Output of a DFT surrogate for real and hypothetical materials.

Q: What does ML-r2SCAN with HSE06 band edges give for RhTe on β-Ga2O3(010) (remark: this method failed a lab check)?
A: The electron barrier is 1.1 eV.

Task: estimate the ML-r2SCAN+rVV10 result for LuRhO3 perovskite (temperature: 300).
Answer: mean lattice thermal conductivity with one isotope of each element at 300 K by the Boltzmann equation in r2SCAN 5 W/(m K)

Q: What does ML-HSE06 give for Na4(BH4)3Br (space group P2/c)?
A: The predicted band gap is 7.1 eV.

Task: estimate the ML-r²SCAN result for the (10-17) surface of SrMgTe2 (space group R-3m).
Answer: surface energy 0.4 J/m²